Surrogate-model predictions (not first-principles results):

Q: What does ML-HSE06 give for AgCuHgGeTe4 [I-4, no. 82]?
A: The predicted band gap is 0.22 eV.

Task: estimate the ML-r2SCAN+U result for the (110) surface plane of GeMoO4 [P2/c, no. 13].
Answer: ionisation energy 6.35 eV

Task: estimate the ML-r2SCAN result for BaZrGe2O7 [C2, no. 5] (remark: without LO-TO splitting).
Answer: ω_max(Γ) 873 1/cm

Q: What does ML-r2SCAN+rVV10 give for a-ZrO2-Al2O3-SiO2 (31.1 mol% SiO2 and 19.8 mol% Al2O3, balance ZrO2) (remark: a learned potential made the glass)?
A: The tensile modulus is 116 GPa.